Estimates for ideal, clean interfaces

Pd(111) bonded to MgTiO<sub>3</sub>(0001) by ML-predicted r²SCAN+rVV10 (remark: this method failed a lab check: a work of adhesion's change between two substrates) => work of separation W<sub>sep</sub> 0.99 J m-2